| Compound | Symmetry | Functional | Result |
|---|---|---|---|
| PtBi₂ on a ZnO(000-1) substrate | - | ML-DFT (r2SCAN) | interface energy per unit area 1.21 J m-2 |
| K₃Rb₂PdCl₄F₇ | I4mm, tetragonal | ML-hybrid DFT (HSE06) | estimated bandgap 2.09 eV |